At the ML-r²SCAN+rVV10 level, Cs2Pa2ZnBr8O3 (space group C2/m) shows a hole mass of 2.76 m_e.

At the ML-r²SCAN with HSE06 band edges level, a Zn-on-Lu antisite in Lu2ZnO4 (space group Aem2, no. 39) (remark: further charges may be stable) shows a transition level above valence band (0/-1) of 1.05 eV.

At the ML-r²SCAN+rVV10 level, amorphous Si46K28Zr26 oxide (remark: a learned potential made the glass) shows a density of 3.05 g/cm³.

According to ML-HSE06, In8SeS5Cl6 (space group Cm) has an estimated band gap of 2.24 eV.

At the ML-r²SCAN level, V as a dilute alloying solute in Ti (space group Pm-3n, no. 223) shows a heat of solution from its element of 0.39 eV.

At the ML-r²SCAN level, a La2BeIrRu3(1 1 0) slab (space group I4/m, no. 87) shows a surface energy of 1.42 J/m².

According to ML-r²SCAN, Li3Lu6Ag3Mg20S32 (space group R32, no. 155) (temperature: 300) has a mean lattice thermal conductivity with one isotope of each element at 300 K by the Boltzmann equation in r2SCAN of 1.30 W/(m K).

According to ML-r²SCAN with HSE06 band edges, the LaPt2/AlAs(001) contact (remark: this method failed a lab check) has an electron barrier of 0.69 eV.

According to ML-r²SCAN, K4HF3 (space group Pm-3m, no. 221) has a mean electron effective mass of 0.91 electron masses.

According to ML-r²SCAN with HSE06 band edges, a C-on-As substitution in AlSi4As (space group Pmn21, no. 31) (remark: further charges may be stable) has a transition level above valence band (0/-1) of 0.05 eV.

At the ML-r²SCAN level, La7Cu7Pd15Au (space group P-1, no. 2) shows a shear modulus of 35.5 GPa.

According to an ML model of a dielectric-dependent hybrid with spin–orbit coupling, the Ca0.5Sr0.5TiO3/LaScO3 heterojunction, (001) orientation, at the in-plane lattice constant of KTaO3 (remark: this method failed a lab check) has a hole barrier from the first layer into the second of 0.19 eV.

At the ML-r²SCAN+rVV10 with HSE06 band edges level, hexagonal Be(0001) deposited on orthorhombic NdBO3(101) (remark: this method failed a lab check; 4f levels left out) shows an electron barrier of 3.36 eV.

At the ML-r²SCAN level, Sr3Pt8Ga (space group R3m) shows a formation energy of -0.78 eV per atom.

At the ML model of a learned potential level, non-crystalline Si–Ta–O–N (21.3 at.% Si, 12 at.% Ta, 54.7 at.% O and 12 at.% N) shows a density of 4.22 g/cm³.

According to ML-HSE06, C8H6GaIO2 (space group P21) has an estimated band gap of 3.76 eV.

At the ML-r²SCAN+rVV10 level, non-crystalline GaGeAsSe (atomic ratio Ga:Ge:As:Se = 9:23:8:60) (remark: a learned potential made the glass) shows a formation energy of -0.25 eV/atom.

At the ML-HSE06 level, K2Ba (space group P63/mmc, no. 194) shows an estimated band gap of 0.00 eV.

At the ML-r²SCAN+rVV10 level, a K3TlTiO2F4(0 1 0) slab (space group Cm, no. 8) shows a surface energy of 0.50 J/m².

According to ML-r²SCAN+rVV10 with HSE06 band edges, hexagonal Ti(0001) deposited on orthorhombic CaNb2O4(010) (remark: this method failed a lab check) has an electron barrier of 2.09 eV.

At the ML-HSE06 with spin–orbit coupling level, the Ga0.6875Al0.3125As/Ge0.40625Si0.59375 heterojunction, (001) orientation, at the in-plane lattice constant of GaAs (remark: this method failed a lab check) shows an electron barrier from the first layer into the second of -0.50 eV.

According to ML-r²SCAN, RbLi2(OH)3 (space group P21/m, no. 11) has an electronic permittivity of 2.40.

According to ML-r²SCAN+rVV10, the tetragonal KInTe2(110)/hexagonal WSe2(0001) interface (remark: this method failed a lab check) has a work of separation of 0.22 J/m².

At the ML-r²SCAN with hybrid band edges level, a-Si0.8In0.2O1.9 deposited on 4H-SiC (remark: a learned potential made the glass; this method failed a lab check) shows an electron barrier of 0.77 eV.